* C6H7ZnI2NO (P-1): ML-r²SCAN+rVV10 energy offset of the second conduction band from the first 0.07 eV
* LaBr2Cl (P21/m): ML-r²SCAN+rVV10 energy offset of the second conduction band from the first 0.01 eV
* BaNaNbSe4 (Cm): ML-r²SCAN+rVV10 energy offset of the second conduction band from the first 0.26 eV
* Sr4O3F2 (C2/m): ML-r2SCAN energy offset of the second conduction band from the first 1.45 eV
* As4Ca6O17Sr (R-3m): ML-r2SCAN energy offset of the second conduction band from the first 1.11 eV
* Ac2CuAlSe5 (P2): ML-r2SCAN energy offset of the second conduction band from the first 0.47 eV
* Cs2MgSe2 (Ibam): ML-r²SCAN+rVV10 energy offset of the second conduction band from the first 0.82 eV
* O5SeTl4 (I4): ML-r²SCAN+rVV10 energy offset of the second conduction band from the first 1.06 eV
* GaBr2F (Immm): ML-r²SCAN+rVV10 energy offset of the second conduction band from the first 2.52 eV
* CaScO2Cl (C2/m): ML-r2SCAN energy offset of the second conduction band from the first 0.22 eV
* H3NbO7U (P21/c): ML-r²SCAN+rVV10 energy offset of the second conduction band from the first 0.01 eV
* Ag2DyS3Tl (Pm): ML-r2SCAN energy offset of the second conduction band from the first 0.42 eV
* O11Rb2Sb4 (C2/m): ML-r2SCAN energy offset of the second conduction band from the first 2.12 eV
* Co4MgO5 (P3m1): ML-r2SCAN energy offset of the second conduction band from the first 0.39 eV
* Ba7BeNa24Sr4Te24 (C2/c): ML-r²SCAN+rVV10 energy offset of the second conduction band from the first 0.08 eV
* Ca3Zr2GeCO12 (P2/m): ML-r²SCAN+rVV10 energy offset of the second conduction band from the first 0.17 eV
* LiYP2O7 (P21): ML-r2SCAN energy offset of the second conduction band from the first 0.61 eV
* Y(NO3)3 (Cc): ML-r2SCAN energy offset of the second conduction band from the first 0.01 eV
* BaN6 (P21/m): ML-r²SCAN+rVV10 energy offset of the second conduction band from the first 0.10 eV
* C14H14Sb (P-1): ML-r²SCAN+rVV10 energy offset of the second conduction band from the first 0.25 eV
* F7Rb3Sn (P4/mbm): ML-r2SCAN energy offset of the second conduction band from the first 0.86 eV
* C8H10ClNO3 (P-1): ML-r²SCAN+rVV10 energy offset of the second conduction band from the first 0.11 eV
* Ag3RbSe4Zr (P-43m): ML-r²SCAN+rVV10 energy offset of the second conduction band from the first 0.96 eV
* C12H11ClF2O (P21): ML-r²SCAN+rVV10 energy offset of the second conduction band from the first 0.00 eV